Estimated by a model fitted to DFT

## P63/mmc Tl(0001)/Immm Na2PtO2(011) interface
ML-predicted r2SCAN+rVV10 results
remark: this method failed a lab check: work of separation
interfacial work of separation: 0.63 J m-2

## C2/m PaOBr3(10-1) on P21/c NdS2(100)
ML-predicted r2SCAN+rVV10 results
interfacial work of separation: 0.5 J m-2

## Pm-3n V3Sb(111) on Fddd TiGe2(010)
ML-predicted r2SCAN+rVV10 results
interfacial work of separation: 3.29 J m-2

## Pm-3m TiRu(110)/Fm-3m AcH2(111) interface
ML-predicted r2SCAN+rVV10 results
interfacial work of separation: 2.25 J m-2

## R-3m Sb(0001)/I4/mmm MoSi2(110) interface
ML-predicted r2SCAN+rVV10 results
interfacial work of separation: 1.64 J m-2

## R32 Ni3S2(21-31) on P4/mbm Mo3B2(201)
ML-predicted r2SCAN+rVV10 results
interfacial work of separation: 2.58 J m-2

## Im-3m K(100)/P2/c YTaO4(001) interface
ML-predicted r2SCAN+rVV10 results
remark: this method failed a lab check: work of separation
interfacial work of separation: 0.57 J m-2

## P63/mmc NbSe2(0001)/P6/mmm YB2(10-11) interface
ML-predicted r2SCAN+rVV10 results
interfacial work of separation: 1.66 J m-2

## Fm-3m LaSe(100) on P42/mnm CoGa3(001)
ML-predicted r2SCAN+rVV10 results
interfacial work of separation: 1.89 J m-2

## P63/mmc Tm(10-10)/Fm-3m Pt(100) interface
ML-predicted r2SCAN+rVV10 results
interfacial work of separation: 5.61 J m-2

## I4/m Nb5Te4(100)/Pnma HfSi(001) interface
ML-predicted r2SCAN+rVV10 results
interfacial work of separation: 1.3 J m-2

## R-3m PtTe(0001)/F-43m BeS(111)A interface
ML-predicted r2SCAN+rVV10 results
remark: this method failed a lab check: work of separation
interfacial work of separation: 0.39 J m-2

## Pm-3m NbIr3(111)/Fm-3m Pt(110) interface
ML-predicted r2SCAN+rVV10 results
interfacial work of separation: 4.66 J m-2

## I4/mmm SnF4(001)/Fm-3m SrO(100) interface
ML-predicted r2SCAN+rVV10 results
interfacial work of separation: 0.43 J m-2

## I4/mcm Ta2B(001) on Cmce CoGe2(110)
ML-predicted r2SCAN+rVV10 results
interfacial work of separation: 4.92 J m-2

## I41md NbP(101)/P63/mmc Hf(10-10) interface
ML-predicted r2SCAN+rVV10 results
interfacial work of separation: 4.27 J m-2

## Fe(110)/Zr-terminated CaZrO3(010) (orthorhombic perovskite type) interface
ML-predicted r2SCAN+rVV10 results
remark: this method failed a lab check: a work of adhesion's change between two substrates
interfacial work of separation: 1.74 J m-2

## Cmcm ZrSi2(010)/Pnma Pt3Ge2(101) interface
ML-predicted r2SCAN+rVV10 results
interfacial work of separation: 2.94 J m-2

## Pm-3m TiRe(110)/Pnma Cr3C(011) interface
ML-predicted r2SCAN+rVV10 results
interfacial work of separation: 5.79 J m-2

## Fm-3m LaSe(100)/P42/mnm TaO2(100) interface
ML-predicted r2SCAN+rVV10 results
interfacial work of separation: 1.12 J m-2

## P63/mmc Ru(0001) on Pm-3m CsCl(110)
ML-predicted r2SCAN+rVV10 results
remark: this method failed a lab check: work of separation
interfacial work of separation: 0.59 J m-2

## P4/mmm FePt(101) on C2/m Sr2Ru3O10(10-1)
ML-predicted r2SCAN+rVV10 results
interfacial work of separation: 2.22 J m-2

## Pm-3m ThRh3(111) on Fm-3m PrH2(111)
ML-predicted r2SCAN+rVV10 results
interfacial work of separation: 2.63 J m-2

## Fd-3m HfW2(100)/Fm-3m HoAs(100) interface
ML-predicted r2SCAN+rVV10 results
interfacial work of separation: 2.55 J m-2

## Co(0001)/Si3N4(0001) (β-silicon nitride structure) interface
ML-predicted r2SCAN+rVV10 results
remark: this method failed its lab check
interfacial work of separation: 2.64 J m-2

## Cmce CoGe2(110) on R-3m Y2C(10-14)
ML-predicted r2SCAN+rVV10 results
interfacial work of separation: 2.59 J m-2

## Cmcm CaAg(010)/Fm-3m ScSe(100) interface
ML-predicted r2SCAN+rVV10 results
interfacial work of separation: 0.88 J m-2

## P-3m1 BaMg2Bi2(10-11) on P-31m CaSb2O6(11-20)
ML-predicted r2SCAN+rVV10 results
interfacial work of separation: 1.19 J m-2

## P4/mcc TaTe4(110)/P4132 Mo3Al2C(110) interface
ML-predicted r2SCAN+rVV10 results
interfacial work of separation: 1.7 J m-2

## R-3m NaYS2(0001)/R-3m NaHoS2(10-11) interface
ML-predicted r2SCAN+rVV10 results
interfacial work of separation: 0.75 J m-2

## R-3c Ga2O3(0001)/Fm-3m CrN(100) interface
ML-predicted r2SCAN+rVV10 results
interfacial work of separation: 1.53 J m-2

## Pnma PtSi(011)/I-42m Cu2WS4(001) interface
ML-predicted r2SCAN+rVV10 results
remark: this method failed a lab check: work of separation
interfacial work of separation: 0.56 J m-2